Task: estimate the ML-r2SCAN with HSE06's shift result for amorphous (ZrO2)0.739(Ta2O5)0.136(HfO2)0.125 (remark: a learned potential made the glass; this method failed a lab check).
Answer: predicted Tauc gap 4.9 eV

Task: estimate the ML-r2SCAN with HSE06's shift result for amorphous Ba94Al6 oxide (remark: a learned potential made the glass; this method failed a lab check).
Answer: predicted Tauc gap 3.5 eV

Q: What does ML-r2SCAN with HSE06's shift give for amorphous Ga13Si62Se10In15 (remark: a learned potential made the glass; this method failed a lab check)?
A: The predicted Tauc gap is 0.9 eV.

Q: What does ML-r2SCAN with HSE06's shift give for amorphous La57Hf35Si8 oxide (remark: a learned potential made the glass; this method failed a lab check)?
A: The predicted Tauc gap is 5.4 eV.

Task: estimate the ML-r2SCAN with HSE06's shift result for amorphous (Y2O3)0.242(ZrO2)0.472(SiO2)0.286 (remark: a learned potential made the glass; this method failed a lab check).
Answer: predicted Tauc gap 5.5 eV

Task: estimate the ML-r2SCAN with HSE06's shift result for amorphous (In2O3)0.429(Ga2O3)0.357(WO3)0.214 (remark: a learned potential made the glass; this method failed a lab check).
Answer: predicted Tauc gap 3.3 eV

Q: What does ML-r2SCAN with HSE06's shift give for amorphous In0.56Zr0.44O0.721N0.666 (remark: a learned potential made the glass; this method failed a lab check)?
A: The predicted Tauc gap is 2.4 eV.

Task: estimate the ML-r2SCAN with HSE06's shift result for amorphous Pu10Ge6Te64Se20 (at.%) (remark: a learned potential made the glass; this method failed a lab check).
Answer: predicted Tauc gap 0.7 eV

Task: estimate the ML-r2SCAN with HSE06's shift result for amorphous Si0.72Hf0.28O0.563N0.958 (remark: a learned potential made the glass; this method failed a lab check).
Answer: predicted Tauc gap 3.9 eV

Task: estimate the ML-r2SCAN with HSE06's shift result for amorphous As19Sb32S25Se24 (remark: a learned potential made the glass; this method failed a lab check).
Answer: predicted Tauc gap 1.3 eV

Q: What does ML-r2SCAN with HSE06's shift give for amorphous Al34Hf28Zr25Y13 oxide (remark: a learned potential made the glass; this method failed a lab check)?
A: The predicted Tauc gap is 5.4 eV.

Task: estimate the ML-r2SCAN with HSE06's shift result for amorphous Ga58Ge30Te12 (at.%) (remark: a learned potential made the glass; this method failed a lab check).
Answer: predicted Tauc gap 0.6 eV